Approximate values: calculated results with some random noise added.

Entry for a gallium vacancy next to silicon on the gallium site in zinc blende GaP (F-43m, No. 216) (remark: Si_Ga–v_Ga can rearrange into a lower defect): approximate r2SCAN transition level above valence band (0/-1) = 0.40 eV.
For zinc on the copper site next to zinc on the copper site in cuprite (Cu2O), we find the approximate r2SCAN transition level above valence band (+1/0) to be 0.02 eV.
Approximate r2SCAN transition level above valence band (+1/0) for an oxygen interstitial in beta-Si3N4: -0.48 eV.
For the transition level above valence band (0/-1) of B on Si's site next to Hf on Si's site in α-quartz SiO2 (P3221), approximate PBE0 yields about 2.2 eV.
The approximate PBE0 prediction for the transition level above valence band (0/-1) of a silicon–nitrogen divacancy in beta-Si3N4 is 1.52 eV.
The approximate r2SCAN prediction for the transition level above valence band (+1/0) of zirconium on the lanthanum site next to fluorine on the oxygen site in hexagonal La2O3 is about 4.01 eV.
Note that the approximate HSE06 transition level above valence band (0/-1) for a phosphorus-vacancy complex in diamond (C) is 1.11 eV.
Approximate HSE06 | B on Si's site next to Mg on Si's site in beta-Si3N4 (P63/m) | transition level above valence band (-2/-3) | about 1.83 eV
For a hydrogen interstitial next to a hafnium vacancy in baddeleyite-type HfO2 (remark: the host may rearrange around v_Hf–H_i(0)), the transition level above valence band (0/-1) expected from approximate HSE06 is about 1.80 eV.
For a copper interstitial next to carbon on the silicon site in alpha-quartz SiO2 (P3221, No. 154) (remark: the host may rearrange around C_Si–Cu_i(-1); C_Si–Cu_i can rearrange into a lower defect), the approximate PBE0 transition level above valence band (0/-1) is about 5.50 eV.
With approximate HSE06, the transition level above valence band (-1/-3) for an arsenic vacancy next to nitrogen on the arsenic site in zinc blende GaAs (remark: N_As–v_As(-3) can rearrange into a lower defect; N_As–v_As can rearrange into a lower defect; at or just beyond a band edge in HSE06) is about 1.49 eV.
The predicted transition level above valence band (+3/+2) for scandium on the hafnium site next to carbon on the oxygen site in monoclinic ordered Hf0.5Zr0.5O2 (Pc, No. 7, an ordered alloy) (remark: the host may rearrange around C_O–Sc_Hf(+3)), using approximate HSE06, is 3.0 eV.
The approximate PBE0 value of the transition level above valence band (-1/-2) for carbon on the oxygen site in ferroelectric orthorhombic HfO2 is 3.32 eV.
The short answer is that the approximate r2SCAN transition level above valence band (+1/0) for gallium on the indium site next to aluminum on the indium site in bixbyite In2O3 is 0.13 eV.
